ML estimates for known or invented materials (not simulated directly).

compound & space group & functional & plasma frequency ω$_p$ [eV] \\
\hline
La$_{16}$Bi$_4$S$_8$N$_9$O$_3$F$_4$ & C2/m & ML-r2SCAN & 1.6 \\